# Surrogate-model predictions (not calculations)

Formula	Space group	Case	Theory	Remark	ε(-1/0) − Ev [eV]
Cd2GeP4Si	I-4, no. 82	substitutional Al impurity at the Si site (AlSi)	ML-r²SCAN with HSE06 band edges	further charges may be stable	0.04
GaAlSe3	R3m	Ga on Se's site	ML-r²SCAN+rVV10 with HSE06 band edges	further charges may be stable	1.51
LaOS	Cmce, no. 64	substitutional C impurity at the O site (CO)	ML-HSE06	further charges may be stable	0.89
Ag2SnTe2S	P1	Ag vacancy	ML-r²SCAN+rVV10 with HSE06 band edges	further charges may be stable	0.04
NbO4Y	I4_1/a, no. 88	substitutional W impurity at the Nb site (WNb)	ML-r²SCAN with HSE06 band edges	further charges may be stable	5.18
BaNiO2	Cmcm, no. 63	substitutional Co impurity at the Ba site (CoBa)	ML-r²SCAN with HSE06 band edges	further charges may be stable	1.69
Mo2O6Si	P2_1/c, no. 14	substitutional Br impurity at the O site (BrO)	ML-HSE06	further charges may be stable	1.95
C3N6Y2	R-3c, no. 167	substitutional Si impurity at the N site (SiN)	ML-r²SCAN with HSE06 band edges	further charges may be stable	3.12
Ho2InNa3Se6	C2/m, no. 12	substitutional Sb impurity at the In site (SbIn)	ML-r²SCAN+rVV10 with HSE06 band edges	further charges may be stable; 4f levels left out	1.61
Sr2Bi2O2S3	C2/m	Sr on Bi's site	ML-r²SCAN with HSE06 band edges	further charges may be stable	0.07
Ge3Ir2Se3	R-3	Se vacancy	ML-r²SCAN with HSE06 band edges	further charges may be stable	0.74
BaSrTe4	P4/nbm	N on Te's site	ML-r²SCAN+rVV10 with HSE06 band edges	further charges may be stable	0.08
Li4CeY3S8	R-3m	Li on Y's site	ML-r²SCAN with HSE06 band edges	further charges may be stable	0.69
CaNb2O6	P-31m, no. 162	interstitial Nb (Nb(i))	ML-HSE06	further charges may be stable	4.39
Cd2GaAlSe4	P-3m1	Cd on Ga's site	ML-r²SCAN with HSE06 band edges	further charges may be stable	0.42
BeCs2Sn	I-42d, no. 122	Cs-site vacancy (VCs)	ML-HSE06	further charges may be stable	0.21
Al2P2SZn	Pca2_1, no. 29	Al-on-S antisite defect (AlS)	ML-HSE06	further charges may be stable	1.81
CdInSbTe	R3m, no. 160	substitutional P impurity at the Sb site (PSb)	ML-r²SCAN+rVV10 with HSE06 band edges	further charges may be stable	1.20
Cd2In4SiTe10	P3m1, no. 156	Te-on-In antisite defect (TeIn)	ML-HSE06	further charges may be stable	0.44
Be2Cu2GaHg2SiTe8	P-1, no. 2	Ga-site vacancy (VGa)	ML-HSE06	further charges may be stable	0.17
Mg2S4TeZn3	P2_1, no. 4	Te-site vacancy (VTe)	ML-r²SCAN+rVV10 with HSE06 band edges	further charges may be stable	2.59
O3Y2	Ia-3, no. 206	substitutional Al impurity at the Y site (AlY)	ML-r²SCAN	further charges may be stable	5.23
Cd3HgTe4	P-43m, no. 215	substitutional N impurity at the Te site (NTe)	ML-HSE06	further charges may be stable	0.06
PbHfO4	P21212	Hf vacancy	ML-r²SCAN with HSE06 band edges	further charges may be stable	1.66
BiO6ScSr2	P2_1/c, no. 14	Sr-on-Sc antisite defect (SrSc)	ML-HSE06	further charges may be stable	0.79
As3Ga4In2P3	P1, no. 1	substitutional Zn impurity at the In site (ZnIn)	ML-HSE06	further charges may be stable	0.01
K2SnSi3As6	C2/c	Nd on Sn's site	ML-HSE06	further charges may be stable; 4f levels left out	0.23
As2CaGa2	R-3m, no. 166	Ga-site vacancy (VGa)	ML-r²SCAN with HSE06 band edges	further charges may be stable	0.00
Cu2GeS3	Cc, no. 9	substitutional Ga impurity at the Ge site (GaGe)	ML-DD-RSH-CAM	further charges may be stable	0.24
InNaP2Se6	Cmm2, no. 35	Na-site vacancy (VNa)	ML-r²SCAN with HSE06 band edges	further charges may be stable	0.48
GaSi4Sb4C3	Pbca	Ga vacancy	ML-HSE06	further charges may be stable	0.21
Pt2Se3Tl	P-3m1, no. 164	substitutional As impurity at the Se site (AsSe)	ML-r²SCAN with HSE06 band edges	further charges may be stable	0.21